Values estimated by a neural network.

formula & space group & theory & result \\
\hline
ZnGa$_2$O$_4$ & R$\bar{3}$m & ML-r2SCAN, quasi-harmonic to first order & r²SCAN orientation-averaged coefficient of linear thermal expansion at 300 K 6.0 ×10⁻⁶ K⁻¹ \\
Y2Co2NiB6 & Cmmm & ML-r²SCAN & orientation-averaged linear expansion coefficient α(300 K) 7.7 ×10⁻⁶ K⁻¹ \\
Ni2SbS & P-6m2 & ML-r2SCAN, quasi-harmonic to first order & r²SCAN orientation-averaged coefficient of linear thermal expansion at 300 K 14.3 ×10⁻⁶ K⁻¹ \\
Hg3S2F2 & I213 & ML-r2SCAN, quasi-harmonic to first order & r²SCAN orientation-averaged coefficient of linear thermal expansion at 300 K 21.7 ×10⁻⁶ K⁻¹ \\
Ni$_2$Mg$_3$Ge & Fd$\bar{3}$m & ML-r²SCAN & orientation-averaged linear expansion coefficient α(300 K) 14.8 ×10⁻⁶ K⁻¹ \\
ordered Mg$_2$Ge$_{0.5}$Si$_{0.5}$ & R$\bar{3}$m & ML-r2SCAN, quasi-harmonic to first order & r²SCAN orientation-averaged coefficient of linear thermal expansion at 300 K 14.5 ×10⁻⁶ K⁻¹ \\
LiFeO$_2$ & Fd$\bar{3}$m & ML-r²SCAN & orientation-averaged linear expansion coefficient α(300 K) 17.4 ×10⁻⁶ K⁻¹ \\
Mg$_3$BN$_3$ & P4/mmm & ML-r²SCAN & orientation-averaged linear expansion coefficient α(300 K) 11.5 ×10⁻⁶ K⁻¹ \\
HfVNbAl & Amm2 & ML-r2SCAN, quasi-harmonic to first order & r²SCAN orientation-averaged coefficient of linear thermal expansion at 300 K 7.9 ×10⁻⁶ K⁻¹ \\
NbAlPd & R-3c & ML-r2SCAN, quasi-harmonic to first order & r²SCAN orientation-averaged coefficient of linear thermal expansion at 300 K 8.2 ×10⁻⁶ K⁻¹ \\
In$_{21}$S$_{24}$N$_5$ & P312 & ML-r2SCAN, quasi-harmonic to first order & r²SCAN orientation-averaged coefficient of linear thermal expansion at 300 K 7.8 ×10⁻⁶ K⁻¹ \\
NaCs$_{2}$AsO$_{4}$ & P2$_{1}$/m & ML-r2SCAN+rVV10, quasi-harmonic to first order & r²SCAN orientation-averaged coefficient of linear thermal expansion at 300 K 23.1 ×10⁻⁶ K⁻¹ \\